Estimates for ideal, clean interfaces

compound & functional & remark & work of separation [J/m²] \\
\hline
Y(0001)–Al-terminated AlB$_2$(0001) interface & estimated r2SCAN+rVV10 & this method has passed no lab check, and failed one on pairs that react & 2.84 \\
Pt(111)–PbF$_2$(110) interface & estimated r2SCAN+rVV10 & this method failed a lab check: a work of adhesion's change between two substrates & 0.68 \\
GeAsSe(001) covered by YCo$_5$(10$\bar{1}$0) & estimated r2SCAN+rVV10 & this method failed a lab check: work of separation & 1.68 \\
Pm-3m CoAl(100) on Pmmn Cu3Sn(001) & estimated r2SCAN+rVV10 & - & 4.06 \\
Nb$_5$Te$_4$(110) covered by IrGe(011) & estimated r2SCAN+rVV10 & - & 1.25 \\
Si(110) covered by Pd$_3$Sn(100) & estimated r2SCAN+rVV10 & this method failed a lab check: work of separation & 3.93 \\
CaGeN$_2$(110) covered by Ir$_3$Si(001) & estimated r2SCAN+rVV10 & this method failed a lab check: work of separation & 2.66 \\
cubic CdS(110) covered by LaCuOS(001) & estimated r2SCAN+rVV10 & - & 0.83 \\
F-43m AlP(110) on P4/nmm SnO(001) & estimated r2SCAN+rVV10 & - & 0.54 \\
TbMg(100) covered by Ta$_2$Ni(211) & estimated r2SCAN+rVV10 & - & 3.38 \\
SrWO$_4$(112) covered by MoO$_3$(100) & estimated r2SCAN+rVV10 & - & 0.43 \\
Ni$_2$Si(001) covered by HfB$_2$(11$\bar{2}$0) & estimated r2SCAN+rVV10 & - & 4.15 \\
P21/c Ca3WO6(10-1) on P4/nmm BiOBr(001) & estimated r2SCAN+rVV10 & - & 0.45 \\
PrN(100) covered by Rb$_2$HgO$_2$(001) & estimated r2SCAN+rVV10 & - & 0.36 \\
TaSb$_2$(20$\bar{1}$) covered by MgAu(100) & estimated r2SCAN+rVV10 & - & 1.72 \\
Os(0001) on ZrN(110) (rock salt structure) & estimated r2SCAN+rVV10 & this method has passed no lab check, and failed one on pairs that react & 3.81 \\